Within ML-r2SCAN+rVV10, ZrNaCs2TeI5 [I4] is found to have a hole mass of 1.15 m_e.